Approximate values: calculated results with some random noise added.

The approximate r2SCAN value of the segregation energy at the deepest site for the Mo host with Hg solute at T = 650 K is about -1.60 eV.
Question: For a Ge0.90625Sn0.09375/ZnS0.5625Te0.4375 heterostructure, coherently strained to (110)-oriented Ge, what is the hole barrier from the first layer into the second in approximate HSE06 with spin–orbit coupling? Answer: 1.32 eV.
Approximate HSE06 predicts the migration barrier (in all three dimensions) for interstitial Ag diffusion in bixbyite indium(III) oxide (Ia-3, #206, +1 charge state) to be about 1.02 eV.
Checked the approximate HSE06 energy relative to the main interface site (as an interstitial, in the interface) for interstitial oxygen at the interface of germanium grown on (110)-oriented silicon (1.59 × 10¹⁴ atoms per square centimeter) and got 0.05 eV.
With approximate HSE06, the binding energy (positive if they attract) (N_C(+1) + v_Si(-3) → N_C–v_Si(-2)) for a V(Si)-N(C) pair in 4H-silicon carbide (P6_3mc, #186) (remark: N_C–v_Si can rearrange into a lower defect; v_Si can rearrange into a lower defect) is 3.23 eV.
